Surrogate-model predictions

surrogate HSE06 gives the (Fe_{Hf}–V_{O}) defect complex in o-HfO2 (space group Pca21) a binding energy (positive if they attract) (between neutral defects) of 4.58 eV.